Learned estimates of DFT results for real and hypothetical materials (not first-principles results)

Task: estimate the ML-r²SCAN result for monoclinic Al₂₅Mg₆Tb₄ (space group P2₁).
Answer: absorption cross section per particle volume (C_abs/V) for a small sphere immersed in water, 700 to 1350 nm 2.53 μm²/μm³

Q: What does ML-r²SCAN give for cubic AuCu₄Mg (space group Fm-3m)?
A: The absorption cross section per particle volume (C_abs/V) for a small sphere immersed in water, 700 to 1350 nm is 2.09 μm²/μm³.

Task: estimate the ML-r²SCAN result for orthorhombic Rh₄CaBa₃ (space group Pmmn).
Answer: absorption cross section per particle volume (C_abs/V) for a small sphere immersed in water, 700 to 1350 nm 5.42 μm²/μm³

Q: What does ML-r²SCAN give for Mn2Ir5B2As (space group P4/mbm)?
A: The absorption cross section per particle volume (C_abs/V) for a small sphere immersed in water, 700 to 1350 nm is 4.12 μm²/μm³.

Q: What does ML-r²SCAN give for orthorhombic HfGe₅ (space group Cmmm)?
A: The absorption cross section per particle volume (C_abs/V) for a small sphere immersed in water, 700 to 1350 nm is 2.86 μm²/μm³.

Q: What does ML-r²SCAN give for monoclinic Sc₃AlPt₂Ca₂ (space group Cm)?
A: The absorption cross section per particle volume (C_abs/V) for a small sphere immersed in water, 700 to 1350 nm is 6.71 μm²/μm³.

Task: estimate the ML-r²SCAN result for orthorhombic Pt₂Cu₃Si₃ (space group Cmcm).
Answer: absorption cross section per particle volume (C_abs/V) for a small sphere immersed in water, 700 to 1350 nm 5.10 μm²/μm³

Q: What does ML-r²SCAN give for tetragonal NiV₃Zr₃As₄ (space group P4/mbm)?
A: The absorption cross section per particle volume (C_abs/V) for a small sphere immersed in water, 700 to 1350 nm is 4.59 μm²/μm³.

Task: estimate the ML-r²SCAN result for trigonal Y₂Cd₂Sr (space group P321).
Answer: absorption cross section per particle volume (C_abs/V) for a small sphere immersed in water, 700 to 1350 nm 6.54 μm²/μm³

Q: What does ML-r²SCAN give for rhombohedral Ru₃Zr₃Hf₂La₄ (space group R-3m)?
A: The absorption cross section per particle volume (C_abs/V) for a small sphere immersed in water, 700 to 1350 nm is 4.49 μm²/μm³.

Q: What does ML-r²SCAN give for tetragonal AuPtSc₄ (space group P4/mmm)?
A: The absorption cross section per particle volume (C_abs/V) for a small sphere immersed in water, 700 to 1350 nm is 6.39 μm²/μm³.

Q: What does ML-r²SCAN give for hexagonal Tl₃Ca₅ (space group P6₃/mcm)?
A: The absorption cross section per particle volume (C_abs/V) for a small sphere immersed in water, 700 to 1350 nm is 5.76 μm²/μm³.

Task: estimate the ML-r²SCAN result for orthorhombic Au₅PtMg₆ (space group Cmmm).
Answer: absorption cross section per particle volume (C_abs/V) for a small sphere immersed in water, 700 to 1350 nm 2.14 μm²/μm³

Task: estimate the ML-r²SCAN result for SrBaCu2Ge2 (space group P-3m1).
Answer: absorption cross section per particle volume (C_abs/V) for a small sphere immersed in water, 700 to 1350 nm 5.01 μm²/μm³

Q: What does ML-r²SCAN give for hexagonal ZnIr₄Ca (space group P-6m2)?
A: The absorption cross section per particle volume (C_abs/V) for a small sphere immersed in water, 700 to 1350 nm is 3.63 μm²/μm³.

Q: What does ML-r²SCAN give for Ho2RhIn8 (space group P4/mmm)?
A: The absorption cross section per particle volume (C_abs/V) for a small sphere immersed in water, 700 to 1350 nm is 4.05 μm²/μm³.

Task: estimate the ML-r²SCAN result for monoclinic Au₂Pt₃Os₂ (space group C2/m).
Answer: absorption cross section per particle volume (C_abs/V) for a small sphere immersed in water, 700 to 1350 nm 2.54 μm²/μm³

Task: estimate the ML-r²SCAN result for rhombohedral IrTi₄ (space group R-3m).
Answer: absorption cross section per particle volume (C_abs/V) for a small sphere immersed in water, 700 to 1350 nm 4.23 μm²/μm³

Task: estimate the ML-r²SCAN result for tetragonal Li₆Sc₁₈Si₂Ru₂C₃O₁₁ (space group P4mm).
Answer: absorption cross section per particle volume (C_abs/V) for a small sphere immersed in water, 700 to 1350 nm 7.97 μm²/μm³

Task: estimate the ML-r2SCAN+rVV10 result for tetragonal MnSc₄S₃ (space group I4/mmm).
Answer: absorption cross section per particle volume (C_abs/V) for a small sphere immersed in water, 700 to 1350 nm 8.49 μm²/μm³

Q: What does ML-r²SCAN give for tetragonal Cu₅RuNi₂ (space group I4/mmm)?
A: The absorption cross section per particle volume (C_abs/V) for a small sphere immersed in water, 700 to 1350 nm is 3.48 μm²/μm³.

Q: What does ML-r²SCAN give for monoclinic Au₂Ti₃Sc₂ (space group C2/m)?
A: The absorption cross section per particle volume (C_abs/V) for a small sphere immersed in water, 700 to 1350 nm is 4.58 μm²/μm³.

Task: estimate the ML-r²SCAN result for monoclinic PdCr₃V₅TiHf₂ (space group P2₁).
Answer: absorption cross section per particle volume (C_abs/V) for a small sphere immersed in water, 700 to 1350 nm 3.81 μm²/μm³

Q: What does ML-r²SCAN give for cubic CaHIrPd₇ (space group Fm-3m)?
A: The absorption cross section per particle volume (C_abs/V) for a small sphere immersed in water, 700 to 1350 nm is 4.28 μm²/μm³.